Estimated by a model fitted to DFT

| Formula | Functional | Work of separation [J/m^2] |
|---|---|---|
| Ti5Si4(001)/MoB(001) | ML-predicted r²SCAN+rVV10 | 3.88 |
| TbAs(100)/Nb3Au(100) | ML-predicted r²SCAN+rVV10 | 2.34 |
| I4/mcm Fe2B(001) on I4/mmm TiGa3(112) | ML-predicted r²SCAN+rVV10 | 4.18 |
| CoPt(001)/CrO2(101) | ML-predicted r²SCAN+rVV10 | 3.13 |